Estimated by a model fitted to DFT

We ran ML-estimated HSE06 on the first-neighbour pair formed by Nb occupying one Ge site and a vacancy left by a missing Ge atom in tetragonal GeO2 and found that its binding energy for Nb_Ge(+1) + v_Ge(0) → Nb_Ge–v_Ge(+1) is 0.93 eV.
We ran surrogate HSE06 on the Ge_B-Cl_i pair in h-BN and found that its charge-conserving binding energy for Ge_B(+1) + Cl_i(+1) → Ge_B–Cl_i(+2) is -1.01 eV.